# Surrogate-model predictions for real and hypothetical materials (not simulated directly)

| Compound | Symmetry | Theory | Remark | Estimated electronic band gap [eV] |
|---|---|---|---|---|
| RbMn2Se4 | P2/m | ML-r2SCAN | - | 0.00 |
| Rb2VZn4CoO10 | P-1, no. 2 | ML-r²SCAN+U | - | 1.28 |
| HfTi4Ge3 | I4/mcm, no. 140 | ML-r2SCAN | - | 0.00 |
| TmCuZnSc2 | P3m1, no. 156 | ML-r2SCAN | 4f levels left out | 0.00 |